Estimates from a network trained on simulations

rhombohedral Au₃K₂CsSb₂ (R3̄m, no. 166), H at an interstitial site | an ML model of the study of a defect (r²SCAN+rVV10, against HSE06's band edges) (remark: further charges may be stable) | E_form (mid-gap Fermi level, growth conditions favoring the defect): 1.47 eV
Ca3Ga4O9 (Cmm2), interstitial Ag | an ML model of the study of a defect (r²SCAN, against HSE06's band edges) (remark: further charges may be stable) | E_form (mid-gap Fermi level, growth conditions favoring the defect): 1.39 eV
Sr13Bi6O4 (Cm), interstitial H, in the growth that favours it most | ML-r²SCAN with HSE06 band edges (remark: further charges may be stable) | formation energy for EF in the middle of the band gap: 0.34 eV
CuInW2O8 (C2/c), N on O's site, in the growth that favours it most | ML-r²SCAN with HSE06 band edges (remark: further charges may be stable) | formation energy for EF in the middle of the band gap: 2.41 eV
Cu6SnWSe8 (F-43m), Mg on Cu's site, in the growth that favours it most | ML-r²SCAN with HSE06 band edges (remark: further charges may be stable) | formation energy for EF in the middle of the band gap: 0.72 eV
tetragonal ordered Ga₀.₇₅Al₀.₂₅P (I4̄2m, no. 121), K at an interstitial site | an ML model of the study of a defect (r²SCAN, against HSE06's band edges) (remark: further charges may be stable) | E_form (mid-gap Fermi level, growth conditions favoring the defect): 4.78 eV
orthorhombic AgScSrTe₃ (Cmcm, no. 63), O substitutional on Te, in the growth that favours it most | ML-r²SCAN+rVV10 with HSE06 band edges (remark: further charges may be stable) | formation energy for EF in the middle of the band gap: 1.71 eV
orthorhombic lithium hydroxychloride (Li₂(OH)Cl) (Pnma, no. 62), O interstitial, in the growth that favours it most | ML-r²SCAN with HSE06 band edges (remark: further charges may be stable) | formation energy for EF in the middle of the band gap: 2.39 eV
AgZn3GaS5 (P1), Ga on Zn's site, in the growth that favours it most | ML-r²SCAN with HSE06 band edges (remark: further charges may be stable) | formation energy for EF in the middle of the band gap: 0.13 eV
rhombohedral BaSb₂B₂O₇ (R32, no. 155), K substitutional on Ba, in the growth that favours it most | ML-r²SCAN with HSE06 band edges (remark: further charges may be stable) | formation energy for EF in the middle of the band gap: 1.17 eV
BaZn2As2 (Pnma), Li on Zn's site, in the growth that favours it most | ML-r²SCAN with HSE06 band edges (remark: further charges may be stable) | formation energy for EF in the middle of the band gap: -0.38 eV
rhombohedral RhPS (R3, no. 146), antisite P on the Rh sublattice, in the growth that favours it most | ML-r²SCAN+rVV10 with HSE06 band edges (remark: further charges may be stable) | formation energy for EF in the middle of the band gap: 1.90 eV
trigonal Zr₂CN₄ (P3̄m1, no. 164), In substitutional on Zr | an ML model of the study of a defect (r²SCAN, against HSE06's band edges) (remark: further charges may be stable) | E_form (mid-gap Fermi level, growth conditions favoring the defect): 1.84 eV
pyrochlore indium digermanate, Cu at an interstitial site | an ML model of the study of a defect (r²SCAN, against HSE06's band edges) (remark: further charges may be stable) | E_form (mid-gap Fermi level, growth conditions favoring the defect): 1.57 eV
B4TiO8 (C2/m), B vacancy, in the growth that favours it most | ML-r²SCAN with HSE06 band edges (remark: further charges may be stable) | formation energy for EF in the middle of the band gap: 3.97 eV
ZrC (P63mc), Al on Zr's site | an ML model of the study of a defect (r²SCAN, against HSE06's band edges) (remark: further charges may be stable) | E_form (mid-gap Fermi level, growth conditions favoring the defect): 2.22 eV